Formula  Symmetry  Case  Functional  Remark  Result
Y4AsSe2  Cmcm  (012) surface  ML-r²SCAN+rVV10  -  work function 3.16 eV
SrTi7B2F36  No. 2  -  ML-DFT-r2SCAN  -  ε∞ (r2SCAN) 2.37
Pd  Fm-3m  dilute La solute  ML-DFT-r2SCAN  -  solution enthalpy referenced to the pure solute element -2.61 eV
6H-SiC(0001) with a MnNi3 overlayer  -  -  ML-r²SCAN with HSE06 band edges  this method failed a lab check  n-type barrier height 1.27 eV
Bi2AsS2  No. 12  substitutional antimony impurity at the sulfur site (Sb_S), in the growth that favours it most  ML-r²SCAN+rVV10 with HSE06 band edges  further charges may be stable  midgap formation energy 0.84 eV
K5GeAs3  No. 62  -  ML-G0W0 with spin-orbit coupling  -  estimated band gap 1.73 eV
Ti8MnMoC7  No. 14  -  ML-DFT-r2SCAN  -  G-modulus 135 GPa
Mg2AuH5(101) surface  No. 129  -  ML-DFT-r2SCAN  -  VBM depth below vacuum 4.92 eV
a-SiO2/a-HfO2 interface with Sn–Pr oxide interlayer (cation ratio 50:50)  -  -  ML-DFT-r2SCAN  a learned potential made the glass; this method failed a lab check; the HfO2 is largely crystalline  ΔVth -0.337 V
Ti3SnN2  No. 194  neutral nitrogen vacancy (V_N), N-rich  ML-DFT-r2SCAN  -  E_f 3.32 eV
Ca5Si3 on SiGe(001)  -  -  ML-r²SCAN with HSE06 band edges  this method failed a lab check  n-type barrier height 0.64 eV
RbCa2YTcCl12  C2  -  ML-r²SCAN+rVV10  -  effective mass of a hole (m*h) 14.3 m_0
K8PuNp3I6Cl18  No. 152  -  ML-r²SCAN+rVV10  -  electron effective mass 30 m_0
glassy titanium lanthanum silicon boron oxide (La/(Ti+La+Si+B) = 0.26, Si/(Ti+La+Si+B) = 0.25, B/(Ti+La+Si+B) = 0.13)  -  -  ML-r²SCAN+rVV10  a learned potential made the glass  energy of formation ΔEf -3.28 eV per atom
SnP2O6(100) surface  No. 15  -  ML-DFT-r2SCAN  -  VBM depth below vacuum 6.45 eV
Al0.375Ga0.625As/In0.5625Ga0.4375As heterojunction on a (001) GaAs substrate  -  -  ML-HSE06 + spin-orbit coupling  this method failed a lab check  ΔEv (first layer relative to the second layer) -0.41 eV
BaZn2Sb2  No. 123  -  ML-DFT-PBEsol  -  electron-phonon resistivity at 300 K 64 uOhm cm
glassy lanthanum magnesium hafnium aluminum oxide (Mg/(La+Mg+Hf+Al) = 0.19, Hf/(La+Mg+Hf+Al) = 0.13, Al/(La+Mg+Hf+Al) = 0.11)  -  -  ML-r²SCAN with HSE06's shift  a learned potential made the glass; this method failed a lab check  estimated E_Tauc 5.27 eV
Sr10Bi4O3  I4/mmm  (001) surface  ML-DFT-r2SCAN  -  specific surface energy 0.32 J/m^2
glassy aluminum silicon titanium oxide (Si/(Al+Si+Ti) = 0.4, Ti/(Al+Si+Ti) = 0.07)  -  -  an ML model of a learned potential  -  mass density (ρ) 2.58 g cm⁻³
Zn2SnPd3O10  Cmcm  Zn on Pd's site, in the growth that favours it most  ML-r²SCAN with HSE06 band edges  further charges may be stable  midgap formation energy 2.40 eV
Al0.0625Ga0.9375As/ZnS0.5Te0.5 on GaAs(001)  -  -  ML-HSE06 + spin-orbit coupling  this method failed a lab check  ΔEv (first layer relative to the second layer) 0.35 eV
MgGa2GeN4  No. 121  -  ML-r²SCAN+rVV10  -  isotopically pure average lattice thermal conductivity at room temperature (r2SCAN, BTE) 103 W/(m·K)
rock salt-type NbN(110)/Be(0001) interface  -  -  ML-r²SCAN+rVV10  this method failed a lab check  W_sep 3.12 J/m^2